Pd(111) on HfGeO4(112) (scheelite structure) / ML-r²SCAN+rVV10 with HSE06 band edges / electron barrier: 3.3 eV